YNi3P2(001) slab (C2/m, No. 12) by an ML model of the study of adsorption in HSE06 (starting from r2SCAN's structures) → HSE06 ΔE_ads(H) -0.7 eV
Si3Pt (Fm-3m), (110) surface by an ML model of the study of adsorption in HSE06+D4 (starting from r2SCAN's structures) → ΔE_H* (HSE06+D4) -0.7 eV